Estimated by a model fitted to DFT

| Compound | Symmetry | Case | Functional | Result |
|---|---|---|---|---|
| HfO2 | Pca21 | scandium replacing a hafnium atom beside substitutional rhenium on the hafnium sublattice | estimated HSE06 | pair binding energy at total charge -2 -0.08 eV |
| HfSiO4 | I41/amd | Zr substituting for Hf with a vacancy left by a missing Hf atom as its nearest neighbour | surrogate HSE06 | binding energy (positive if they attract) (between neutral defects) 0.05 eV |
| monoclinic ZrO2 | P21/c | C interstitial and substitutional La on the Zr site side by side | ML-estimated HSE06 | energy lowering upon pairing, La_Zr(-1) + C_i(0) → La_Zr–C_i(-1) 0.46 eV |
| rock-salt MgO | - | Ti_Mg substitution paired with Zr on the Mg site | estimated HSE06 | pair binding energy at total charge +2 0.1 eV |